Estimates, from a fitted model

# ML-estimated lowest direct gap [eV]; ML-estimated thermal conductivity [W/(cm K)]; ML-estimated elastic modulus [GPa]; ML-estimated incompressibility [GPa]
SiAg3Sb3S8 = 2.1, 0.0040, 34.2, 29.1
ordered Mg0.25Cd0.75Te0.75Se0.25 = 2.0, 0.017, 37.9, 43.0
Ge3P3Ir = 1.6, 0.10, 202, 129
ordered B2In2.5Ga0.5Sb5 = 0.67, 0.038, 77, 66
Ti4Zn3CaO12 = 3.8, 0.024, 247, 198
Ge0.02Pb0.98Se = 0.62, 0.016, 67, 52
Bi2CoO6 = 0.9, 0.050, 142, 139
GeS0.1Se0.9 (#62) = 1.2, 0.014, 47.4, 36.4